Zr2Ag3Ge [Fmmm] by ML-DFT (r2SCAN) => absorption of a small sphere in water (700 to 1350 nm) 4.55 μm²/μm³
La3Ti14Hg3B3 [C2/m] by ML-DFT (r2SCAN) => absorption of a small sphere in water (700 to 1350 nm) 4.32 μm²/μm³
Ce₇Tm₁₄Cu₆Ni₃ [P6₃mc, no. 186] by ML-DFT (r2SCAN) => absorption of a small sphere in water (700 to 1350 nm) 4.73 μm²/μm³
HoNi₂B₂C [I4/mmm, no. 139] by ML-DFT (r2SCAN) => absorption of a small sphere in water (700 to 1350 nm) 6.95 μm²/μm³
NbPtGa₂ [P4/mmm, no. 123] by ML-DFT (r2SCAN) => absorption of a small sphere in water (700 to 1350 nm) 5.66 μm²/μm³
TiMgIr6 [P4/mmm] by ML-DFT (r2SCAN) => absorption of a small sphere in water (700 to 1350 nm) 3.29 μm²/μm³
MgSeGa₄ [Cmcm, no. 63] by ML-DFT (r2SCAN) => absorption of a small sphere in water (700 to 1350 nm) 2.93 μm²/μm³
Nb₂Cr₂C₃ [C2/m, no. 12] by ML-DFT (r2SCAN) => absorption of a small sphere in water (700 to 1350 nm) 4.35 μm²/μm³
SmIrSi3 [I4mm] by ML-DFT (r2SCAN) => absorption of a small sphere in water (700 to 1350 nm) 4.28 μm²/μm³
Ca₈Rh₂N [C2/m, no. 12] by ML-r2SCAN+rVV10 => absorption of a small sphere in water (700 to 1350 nm) 9.5 μm²/μm³
La₂NiGe₂ [P6₃/mmc, no. 194] by ML-r2SCAN+rVV10 => absorption of a small sphere in water (700 to 1350 nm) 6.56 μm²/μm³
Ba2Pd [C2/m] by ML-r2SCAN+rVV10 => absorption of a small sphere in water (700 to 1350 nm) 9.9 μm²/μm³
Zr₆Zn₃Si₆Pd [Pma2, no. 28] by ML-DFT (r2SCAN) => absorption of a small sphere in water (700 to 1350 nm) 4.97 μm²/μm³
Pd₃Au₂Sb [Cmmm, no. 65] by ML-DFT (r2SCAN) => absorption of a small sphere in water (700 to 1350 nm) 4.85 μm²/μm³
Lu6ZnTe3S2 [C2/m] by ML-r2SCAN+rVV10 => absorption of a small sphere in water (700 to 1350 nm) 9.9 μm²/μm³
Ta₄Cr₃Pd [Pmmm, no. 47] by ML-DFT (r2SCAN) => absorption of a small sphere in water (700 to 1350 nm) 4.05 μm²/μm³